{"formula": "Mg₂HfN₂(0001) slab", "sg": "P3̄m1, trigonal", "xc": "ML-r2SCAN+rVV10", "E_vac − E_F [eV]": 4.21}
{"formula": "VSb₂(211) slab", "sg": "I4/mcm, tetragonal", "xc": "ML-r²SCAN", "E_vac − E_F [eV]": 4.47}
{"formula": "Mn₂GaY₆(010) slab", "sg": "Cmmm, orthorhombic", "xc": "ML-r²SCAN", "E_vac − E_F [eV]": 3.10}
{"formula": "Ta₃Cu₄Si₄(112) slab", "sg": "Immm, orthorhombic", "xc": "ML-r²SCAN", "E_vac − E_F [eV]": 4.69}
{"formula": "KGe2", "sg": "P-3m1", "case": "(0001) surface", "xc": "ML-r²SCAN", "E_vac − E_F [eV]": 1.73}
{"formula": "NbNi(110) slab", "sg": "Pm3̄m, cubic", "xc": "ML-r2SCAN+rVV10", "E_vac − E_F [eV]": 4.32}
{"formula": "HfW₂N(100) slab", "sg": "P4/nmm, tetragonal", "xc": "ML-r²SCAN", "E_vac − E_F [eV]": 3.92}
{"formula": "Li3Rh4", "sg": "R-3m", "case": "(10-17) surface", "xc": "ML-r²SCAN", "E_vac − E_F [eV]": 3.51}